ML-r2SCAN predicts that Zr2Pt2In in P4/mbm has an interband part of Im ε(ω) at a photon energy of 0.5 eV of 45.2.
ML-r2SCAN predicts that monoclinic Ni6Ga14Mn3Dy6 in P2/m has an interband part of Im ε(ω) at a photon energy of 0.5 eV of 70.
ML-r2SCAN gives hexagonal CdHf6P2 in P-62m an interband part of Im ε(ω) at a photon energy of 0.5 eV of 39.3.
ML-r2SCAN predicts that BaNiRhIn in R3m has an interband part of Im ε(ω) at a photon energy of 0.5 eV of 36.4.